Machine-learning estimates, not calculations

{"compound": "MnAl(001) on BiInO3(110)", "method": "ML-estimated r2SCAN+rVV10", "remark": "this method failed a lab check: work of separation", "work of separation [J/m²]": 2.28}
{"compound": "TiSi2(010) [Cmcm] on Zr2Se(110)", "method": "ML-estimated r2SCAN+rVV10", "work of separation [J/m²]": 3.7}
{"compound": "SrTl(100) on Nb(110)", "method": "ML-estimated r2SCAN+rVV10", "work of separation [J/m²]": 2.32}
{"compound": "Pt(111) on NbRh3(100)", "method": "ML-estimated r2SCAN+rVV10", "work of separation [J/m²]": 5.32}